Estimates for ideal, clean interfaces

Crystal; Theory; Remark; Result
tetragonal Mo2N(001) on cubic CsPbBr3(100); estimated r2SCAN+rVV10; this method failed a lab check: work of separation; interface separation energy 1 J/m^2
α-Co2Si(101) on CuAu-type NbIr(101); estimated r2SCAN+rVV10; -; interface separation energy 4.7 J/m^2
monoclinic MoO2(10-1) on tetragonal Mo5Ge3(110); estimated r2SCAN+rVV10; -; interface separation energy 2.6 J/m^2
Al3Sc(111)/Nb-terminated 211 MAX-type Nb2AlC(0001) interface; estimated r2SCAN+rVV10; this method has passed no lab check, and failed one on pairs that react; work of interfacial separation per unit area 3.9 J/m^2